Estimates, from a fitted model

Columns: ML-estimated enthalpy of formation [eV/atom]; ML-estimated volume per atom [Å³ per atom]
KTaP2 (space group #122): -0.56 27
Cr3Ni (space group #223): 0.04 11.7
NbNi6Pd: -0.21 12.1
CuAsO: -0.64 15.5
Ca2Al17: -0.15 18.8
ZrSeO5: -2.05 14.8
NaP15: -0.10 22
EuRbIn4O8: -2.21 14.1